Machine-learning estimates, not calculations

## Cu (001) coating on Li₂SiO₃ (100) (lithium metasilicate type)
surrogate r2SCAN+rVV10 results
remark: this method failed a lab check: a work of adhesion's change between two substrates
work of separation: 0.52 J/m²

## cubic MgPd (111) on a tetragonal CaWO₄ (112) substrate
surrogate r2SCAN+rVV10 results
remark: this method failed a lab check: work of separation
work of separation: 0.9 J/m²

## monoclinic Bi₂O₃ (101̄) on a cubic YN (100) substrate
surrogate r2SCAN+rVV10 results
work of separation: 0.56 J/m²

## Pmmn Ag3Sn(021) on P-6m2 LiPd(10-11)
surrogate r2SCAN+rVV10 results
work of separation: 2.12 J/m²

## cubic La (110) on a hexagonal Mo₂GaC (0001) substrate
surrogate r2SCAN+rVV10 results
work of separation: 3.34 J/m²

## Cu (111) coating on ZnF₂ (100) (rutile type)
surrogate r2SCAN+rVV10 results
remark: this method has passed no lab check, and failed one on pairs that react
work of separation: 0.47 J/m²

## orthorhombic OsP₂ (010) on a HfO₂ (210) [Pca2₁] substrate
surrogate r2SCAN+rVV10 results
work of separation: 1.28 J/m²

## hexagonal Ti (0001) on a cubic LaSn₃ (111) substrate
surrogate r2SCAN+rVV10 results
work of separation: 2.76 J/m²

## orthorhombic LaInO₃ (001) on an orthorhombic Sb₂Se₃ (100) substrate
surrogate r2SCAN+rVV10 results
work of separation: 0.59 J/m²

## tetragonal RuO₂ (110) on a tetragonal Pa (101) substrate
surrogate r2SCAN+rVV10 results
work of separation: 7.35 J/m²

## cubic NdHg (111) on a rhombohedral Bi (011̄2) substrate
surrogate r2SCAN+rVV10 results
work of separation: 1.54 J/m²

## I4/mcm Zr2Ni(101) on P63/mmc Ti(10-11)
surrogate r2SCAN+rVV10 results
work of separation: 3.78 J/m²